Values estimated by a neural network for possibly hypothetical materials.

Formula	Symmetry	Functional	Remark	Result
Pb₀.₅Sr₀.₅TiO₃/LaGaO₃ interface on LaScO₃(001)	-	an ML model of a dielectric-dependent hybrid+SOC	this method failed a lab check	CBO (LaGaO₃ − Sr₀.₅Pb₀.₅TiO₃) 1.78 eV
monoclinic Gd1 O24 Sc15	#5	ML-r²SCANh	-	total (electronic + ionic) dielectric constant 15.5
cubic RuAl(110)/wurtz-stannite Cu₂HgSiSe₄(010)	-	ML-r²SCAN+rVV10 with HSE06 band edges	this method failed a lab check	n-SBH 0.16 eV
Hf6RuSb2	P-62m	ML-DFT-r2SCAN	-	modulus of elasticity in shear 67 GPa
glassy silicon aluminum oxynitride (Al/(Si+Al) = 0.11, N/(N+O) = 0.42)	-	ML-r²SCAN+rVV10	a learned potential made the glass	Young's modulus 150 GPa
orthorhombic TiP₂S₆(110) on top of trigonal BaMg₂Sb₂(0001), lattice match 2	-	ML-r²SCAN+rVV10	this method failed a lab check	work per unit area to separate the interface into two free surfaces 0.33 J/m2
Ca₀.₅Sr₀.₅SnO₃/NaSbO₃ interface on NaNbO₃(001)	-	an ML model of a dielectric-dependent hybrid+SOC	this method failed a lab check	CBO (NaSbO₃ − Sr₀.₅Ca₀.₅SnO₃) -1.76 eV
Sc2Ga3H5Rh10	P4/mmm	ML-DFT-r2SCAN	-	Drude plasma frequency 4.02 eV